ML estimates for materials that may not exist.

[an ML model of a learned potential] amorphous As₂₆Ga₅Ge₈Si₆₁: mass density (ρ) = 4.0 g cm⁻³
[an ML model of a learned potential] amorphous As₁₁Ge₁₀Sb₁₅Te₆₄: mass density (ρ) = 5.7 g cm⁻³
[an ML model of a learned potential] amorphous Si₀.₆Ti₀.₄O₂: mass density (ρ) = 2.7 g cm⁻³
[an ML model of a learned potential] amorphous GaAlScOxNy (Ga:Al:Sc = 56:32:12, O:N = 60:40): mass density (ρ) = 3.9 g cm⁻³
[an ML model of a learned potential] amorphous Ge₁₃Sb₂₂Se₆₅: mass density (ρ) = 4.7 g cm⁻³
[an ML model of a learned potential] amorphous S₆₁Sb₇Te₃₂: mass density (ρ) = 3.9 g cm⁻³
[an ML model of a learned potential] amorphous Ta₀.₅₁Si₀.₄₉O₂.₂₅₅: mass density (ρ) = 4.6 g cm⁻³
[an ML model of a learned potential] amorphous Sb62La38 oxide: mass density (ρ) = 5.1 g cm⁻³